Surrogate-model predictions

Within ML-DFT-HSE06, the N(O)–C(i) complex in cuprite (Cu2O) (remark: shallow levels aren't counted) is found to have a (1+/0) donor level above the valence band of 1.53 eV. The Ag(Zr)–As(O) complex in ordered Hf0.5Zr0.5O2 in Pc (compositionally ordered alloy) was studied in ML-predicted DFT-HSE06 (remark: shallow levels aren't counted), where its (2−/4−) transition level above the valence band equals 3.23 eV. The Mo(B)–S(N) complex in h-BN was studied in estimated DFT-HSE06 (remark: shallow levels aren't counted), where its (3+/2+) triple donor level above the valence band equals 0.5 eV. The Sr(Zr)–Cu(i) complex in monoclinic ZrO2 in P21/c was studied in ML-estimated DFT-HSE06 (remark: shallow levels aren't counted), where its (1+/0) donor level above the valence band equals 0.97 eV. The Ba(La)–K(Al) complex in rhombohedral LaAlO3 was studied in surrogate DFT-HSE06 (remark: shallow levels aren't counted), where its (2+/1+) double donor level above the valence band equals 0.19 eV. Within ML-predicted DFT-HSE06, the Nb(Hf)–Fe(i) complex in monoclinic HfO2 in P21/c (remark: shallow levels aren't counted) is found to have a (2−/3−) triple acceptor level above the valence band of 5.63 eV. Within ML-estimated DFT-HSE06, the Li(Si)–O(N) complex in beta-Si3N4 (remark: shallow levels aren't counted) is found to have an acceptor ionization energy (0/1−) of 1.35 eV. The V(N)–Cl(i) complex in AlN was studied in estimated DFT-HSE06 (remark: shallow levels aren't counted), where its (2+/1+) double donor level above the valence band equals 2.2 eV. The Sb(Si)–Sn(C) complex in 4H-SiC in P63mc was studied in estimated DFT-HSE06 (remark: shallow levels aren't counted), where its (2+/1+) double donor level above the valence band equals 0.34 eV. The Cl(As)–H(i) complex in c-BAs was studied in ML-DFT-HSE06 (remark: shallow levels aren't counted), where its (1+/0) donor level above the valence band equals 1.24 eV. Within ML-estimated DFT-HSE06, the Ca(Ga)–Na(Ga) complex in GaN (remark: shallow levels aren't counted) is found to have a (2−/3−) triple acceptor level above the valence band of 1.92 eV. Within ML-estimated DFT-HSE06, the V(In)–V(Zn) complex in InGaZnO4 in P2/m (compositionally ordered alloy) (remark: shallow levels aren't counted) is found to have a (1+/0) donor level above the valence band of 1.12 eV. B on Si's site next to interstitial vanadium (V, which isn't a vacancy) in α-quartz SiO2 in P3221 was studied in ML-DFT-HSE06 (remark: shallow levels aren't counted), where its (1+/0) donor level above the valence band equals 4.78 eV. The Be(Ga)–C(i) complex in beta-Ga2O3 in C2/m was studied in surrogate DFT-HSE06 (remark: shallow levels aren't counted), where its (2+/1+) double donor level above the valence band equals 0.68 eV. The Sn(Ti)–Y(Ti) complex in anatase TiO2 in I41/amd was studied in surrogate DFT-HSE06 (remark: shallow levels aren't counted), where its acceptor ionization energy (0/1−) equals 0.98 eV. Within ML-estimated DFT-HSE06, the P(O)–Cl(i) complex in alpha-Al2O3 (remark: shallow levels aren't counted) is found to have a (1−/2−) double acceptor level above the valence band of 5.19 eV.